Estimates for ideal, clean interfaces

## I4/mmm NbGa3(001) on Pmmn Cu3Ge(100)
surrogate r2SCAN+rVV10 results
separation work: 2.63 J/m²

## P63/mmc MoTe2(0001) on Pnnm RuAs2(010)
surrogate r2SCAN+rVV10 results
separation work: 0.45 J/m²

## NaTaO₃(120) covered by Sc(0001)
surrogate r2SCAN+rVV10 results
remark: this method failed a lab check: a work of adhesion's change between two substrates
ideal work of separation (W_sep): 2.42 J/m²

## tetragonal BaMoO₄(112) on orthorhombic Ag₂BaSnS₄(100)
surrogate r2SCAN+rVV10 results
separation work: 0.76 J/m²

## triclinic Nb₂Se₉(001) on orthorhombic SrHfO₃(101)
surrogate r2SCAN+rVV10 results
separation work: 0.46 J/m²

## I-42m V3S(110) on Fm-3m Ir(111)
surrogate r2SCAN+rVV10 results
separation work: 4.58 J/m²

## Pm-3m SmRh(100) on Pm-3m CoAl(111)
surrogate r2SCAN+rVV10 results
separation work: 4.69 J/m²

## tetragonal Zr₃Te(101) on tetragonal ZnGeAs₂(101)
surrogate r2SCAN+rVV10 results
remark: this method failed a lab check: work of separation
separation work: 2 J/m²

## CsCl-type NdCd(111) on orthorhombic BaSiO₃(001)
surrogate r2SCAN+rVV10 results
remark: this method failed a lab check: work of separation
separation work: 1.07 J/m²

## orthorhombic Sb₂Se₃(101) on cubic Ge(100)
surrogate r2SCAN+rVV10 results
separation work: 1.11 J/m²

## hexagonal Ti₅Si₃(0001) on trigonal BaMg₂P₂(0001)
surrogate r2SCAN+rVV10 results
remark: this method failed a lab check: work of separation
separation work: 2.48 J/m²

## CrB-type NiB(010) on cubic LuPd(111)
surrogate r2SCAN+rVV10 results
separation work: 3.04 J/m²

## ferroelectric orthorhombic ZrO₂(210) on rhombohedral InF₃(011̄2)
surrogate r2SCAN+rVV10 results
separation work: 1.53 J/m²

## V-terminated SrVO₃(001) covered by In(101)
surrogate r2SCAN+rVV10 results
remark: this method has passed no lab check, and failed one on pairs that react
ideal work of separation (W_sep): 0.8 J/m²

## cubic Ge(111) on cubic K₂PtCl₆(100)
surrogate r2SCAN+rVV10 results
separation work: 0.35 J/m²

## orthorhombic BaAg₂(121) on rhombohedral LaCuO₂(011̄2)
surrogate r2SCAN+rVV10 results
remark: this method failed a lab check: work of separation
separation work: 0.89 J/m²

## tetragonal Ba₃In₂O₆(001) on cubic ScPdSb(100)
surrogate r2SCAN+rVV10 results
separation work: 0.76 J/m²

## Cmc21 Sr2Nb2O7(010) on Pnma CaZrO3(100)
surrogate r2SCAN+rVV10 results
separation work: 1.17 J/m²

## trigonal TiTe₂(0001) on monoclinic BiO₂(111)
surrogate r2SCAN+rVV10 results
remark: this method failed a lab check: work of separation
separation work: 0.57 J/m²

## hexagonal Be(101̄1) on hexagonal CdSe(101̄0)
surrogate r2SCAN+rVV10 results
remark: this method failed a lab check: work of separation
separation work: 0.87 J/m²

## hexagonal Nb₂AlC(0001) on cubic Nb₃Pt(100)
surrogate r2SCAN+rVV10 results
separation work: 5.26 J/m²

## Fm-3m LaSb(100) on Im-3m Na(100)
surrogate r2SCAN+rVV10 results
separation work: 0.54 J/m²

## fcc Cu(100) on monoclinic Pd₅B₂(201)
surrogate r2SCAN+rVV10 results
separation work: 3.29 J/m²

## hexagonal MnSb(101̄1) on fcc Al(100)
surrogate r2SCAN+rVV10 results
separation work: 1.94 J/m²